melt-quenched amorphous SiBLaOx (Si:B:La = 84:11:5); ML-r2SCAN+rVV10 (remark: a learned potential made the glass); ΔE_f -2.97 eV/atom
crystalline Ni3Ti/amorphous Al2O3 interface; ML-r²SCAN (remark: a learned potential made the glass; this method failed a lab check); effective work function 4.25 eV
Ca2MgAs2 (I4/mmm, #139); ML-r²SCAN; formation energy from the elements -1.15 eV/atom
Mo3Te4(10-11)/cubic ZnS(110); ML-r2SCAN+rVV10 with HSE06 band edges (remark: this method failed a lab check); E_c − E_F at the interface 1.84 eV
Cd(0001) on AlF3(11−20) (rhombohedral trifluoride structure); ML-r2SCAN+rVV10 with HSE06 band edges; E_c − E_F at the interface 1.11 eV
PtGa2SiS6 (120) surface (P42/m, #84); ML-r2SCAN+rVV10; surface energy per unit area 0.33 J m-2
Y4Pt3Ag (Pm, #6); ML-r²SCAN; formation energy from the elements -1.09 eV/atom
Ca6Ti3PdS13 (Pmmn, #59); ML-r2SCAN+rVV10; estimated bandgap 0.78 eV